Estimates, from a fitted model

Each compound, then its ML-estimated work function [eV]
cubic Mo6Ir (No. 221) is 4.60
AlGeS is 5.21
Sm2ZnPdO5 is 4.79
SrS6 is 4.87
NbC0.98N0.02 is 4.02
TiSe0.02S2.98 is 5.24
TbBrO is 5.21
GeLu2Te4 is 4.67
InAg is 4.27
rhombohedral YSbTeSe2 (No. 166) is 5.09
La0.06Sr0.94B6 is 3.02
trigonal Sn0.99In0.01S2 (No. 164) is 4.88
hexagonal Hf0.6Gd0.4 (No. 194) is 3.42
AsFeHf is 4.10
K3Cd2Cl7 is 4.55
AlV3O9 is 6.17